Output of a DFT surrogate (not first-principles results).

When BaTiO$_3$(110) (P4mm) deposited on ScNbO$_4$(110) (P2/c), lattice match 2 is calculated with ML-r2SCAN+rVV10 with HSE06 band edges, the valence offset (film less substrate) is 0.5 eV. When P63/mmc YSF(0001) on R-3c Al2O3(0001), fit 2 is calculated with ML-r2SCAN+rVV10 with HSE06 band edges, the valence offset (film less substrate) is 1.3 eV. When SrZn$_2$As$_2$(0001) (P$\bar{3}$m1) deposited on CeO$_2$(110) (Fm$\bar{3}$m) is calculated with ML-r2SCAN+rVV10 with HSE06 band edges, the valence offset (film less substrate) is 2.8 eV. We ran ML-r2SCAN+rVV10 with HSE06 band edges on RbTbS$_2$(10$\bar{1}$4) (R$\bar{3}$m) deposited on SnO$_2$(101) (P4$_2$/mnm) (remark: 4f levels left out) and found that its valence offset (film less substrate) is 1.9 eV. We ran ML-r2SCAN+rVV10 with HSE06 band edges on BeS(110) (F$\bar{4}$3m) deposited on Ba$_3$Nb$_2$O$_8$(01$\bar{1}$2) (R$\bar{3}$m), lattice match 2 and found that its valence offset (film less substrate) is 1.7 eV. When MgNb$_2$O$_6$(010) (Pbcn) deposited on CuInSe$_2$(110) (I$\bar{4}$2d) is calculated with ML-r2SCAN+rVV10 with HSE06 band edges, the valence offset (film less substrate) is -3.1 eV. We ran ML-r2SCAN+rVV10 with HSE06 band edges on Fm-3m NaF(100) on I-42d SiO2(001), fit 2 and found that its valence offset (film less substrate) is 0.8 eV. When Cs$_2$GeF$_6$(111) (Fm$\bar{3}$m) deposited on SrS$_2$(112) (I4/mcm) is calculated with ML-r2SCAN+rVV10 with HSE06 band edges, the valence offset (film less substrate) is -6.6 eV. We ran ML-r2SCAN+rVV10 with HSE06 band edges on Pnma LaCrO₃(100) deposited on Imma BaPbO₃(001), coincidence cell 3 and found that its valence offset (film less substrate) is 0.2 eV. When CdTe(110) (F$\bar{4}$3m) deposited on AgAlTe$_2$(110) (I$\bar{4}$2d) is calculated with ML-r2SCAN+rVV10 with HSE06 band edges, the valence offset (film less substrate) is -0.1 eV. We ran ML-r2SCAN+rVV10 with HSE06 band edges on ZrMo$_2$O$_8$(001) (C2/c) deposited on Cu$_2$O(110) (Pn$\bar{3}$m) and found that its valence offset (film less substrate) is -3.3 eV. When P-3m1 SnS2(0001) on I-43d Bi4Ge3O12(100) is calculated with ML-r2SCAN+rVV10 with HSE06 band edges, the valence offset (film less substrate) is 0.7 eV.